| compound | symmetry | system | theory | remark | result |
|---|---|---|---|---|---|
| C4H6ScO5 | Pna21 | - | ML-r2SCAN+U+rVV10 | - | E_f -1.16 eV per atom |
| CoS₃O₉ | Cc | - | ML-r2SCAN+U | - | E_f -1.27 eV per atom |
| K₃AsTe₄(210) slab | Pmn2₁ | from the bulk band edges | ML-HSE06 hybrid DFT | - | VBM depth below vacuum 4.65 eV |
| Pt2In2O7 | Fd-3m | - | ML-HSE06 hybrid DFT | - | electronic contribution to the dielectric constant 6.07 |
| non-crystalline SnTe (atomic ratio Sn:Te = 16:84) | - | - | ML-r2SCAN+D3 | a learned potential made the glass | estimated electronic band gap ignoring tail states 0.85 eV |
| AgTaO3/Ba0.5Ca0.5TiO3 on Na0.5Ag0.5Ta0.5Nb0.5O3(001) | - | - | an ML model of a dielectric-dependent hybrid + spin-orbit coupling | this method failed a lab check | conduction band offset (Ba₀.₅Ca₀.₅TiO₃ relative to AgTaO₃) -0.22 eV |
| CdSe | F-43m | Cd migration by the interstitial mechanism, charge: 2, path: the easiest | ML-r2SCAN+rVV10 on a learned potential's paths | - | activation energy for migration 0.49 eV |
| BGaSe₃ | P6₁ | - | ML-r2SCAN meta-GGA | - | average LTC at 300 K excluding isotope scattering, from r2SCAN Boltzmann transport calculations 4.4 W m⁻¹ K⁻¹ |
| GeBrF | Pnma | (102) surface | ML-r2SCAN+rVV10 | - | VBM depth below vacuum 6.65 eV |
| cubic perovskite cesium tantalate | - | - | ML-r2SCAN meta-GGA | - | estimated E_g 2.34 eV |
| Ir(111) on Ta2O5(111) (B-type pentoxide structure) | - | - | ML-r2SCAN+rVV10 with HSE06 band edges | - | n-SBH 1.57 eV |
| Al₃PtGe₂(100) slab | Pbcn | - | ML-r2SCAN meta-GGA | - | E_vac − E_F 4.58 eV |
| Sc2Sb on 3C-SiC(001) | - | - | ML-r2SCAN with HSE06 band edges | this method failed a lab check | n-SBH 0.24 eV |
| interface between YH₂ and 4H-SiC(0001̄) | - | - | ML-r2SCAN meta-GGA | - | interfacial energy γ 1.62 J/m2 |
| tristrontium tungstate (Sr₃WO₆) | C2/c | - | ML-r2SCAN meta-GGA | - | ε_elec from r2SCAN 3.82 |
| PdCu₉Ca₂ | Pmmm | - | ML-DFT (PBEsol) | - | resistivity ρ at 300 K 6.0 μΩ cm |
| Ga₃LaSr | Cmcm | - | ML-r2SCAN+rVV10 | - | estimated E_g 0.00 eV |
| FeZnBaCl₆ | C2/c | - | ML-r2SCAN+U | - | bulk modulus B 30.2 GPa |
| non-crystalline Ti₁₄.₂Ta₁₂.₃Al₅.₈O₆₇.₇ | - | - | ML-r2SCAN+rVV10 | a learned potential made the glass | elastic modulus 108 GPa |
| Ge₅O₉ | P1̄ | - | ML-HSE06, on the structure from r2SCAN+U | - | electronic contribution to the dielectric constant 3.91 |
| HfTiAu6 | Pmm2 | - | ML-r2SCAN meta-GGA | - | shear modulus of elasticity 50 GPa |
| AlTaO4 | I41md | Gd on Al's site, in the growth that favours it most | ML-r2SCAN with HSE06 band edges | further charges may be stable | defect formation energy at mid-gap 1.76 eV |
| Mo₁₂ZrY₂N₁₅ | P2/c | - | ML-r2SCAN meta-GGA | - | E_f -0.86 eV per atom |
| Ti₄GeC₂ | Cmcm | - | ML-r2SCAN meta-GGA | - | shear modulus of elasticity 120 GPa |
| Zr5Si3 on diamond(110) | - | - | ML-r2SCAN with HSE06 band edges | this method failed a lab check | n-SBH 4.29 eV |
| Ta₁₄Ba₄O₂₃(100) slab | Cmmm | - | ML-r2SCAN meta-GGA | - | E_vac − E_F 2.22 eV |
| W₃Ho₂O₁₂ | R3̄c | - | ML-r2SCAN meta-GGA | - | E_f -2.84 eV per atom |
| Ga(010)/Sr-terminated SrHfO₃(101) (orthorhombic perovskite structure) | - | - | ML-r2SCAN+rVV10 | this method failed a lab check | interfacial work of separation 1.13 J/m2 |
| Te7As6Se4 | R3m | - | ML-r2SCAN+rVV10 | - | bulk modulus B 31.7 GPa |
| SnRaF₆(110) slab | F4̄3m | - | ML-r2SCAN meta-GGA | - | specific surface energy 0.28 J/m2 |
| RhAg₃Li₂Na₈F₁₈ | Cmmm | - | ML-HSE06 hybrid DFT | - | estimated E_g 1.02 eV |
| BaSn3Zr4Se12 | Pm | - | ML-r2SCAN meta-GGA | - | average LTC at 300 K excluding isotope scattering, from r2SCAN Boltzmann transport calculations 0.89 W m⁻¹ K⁻¹ |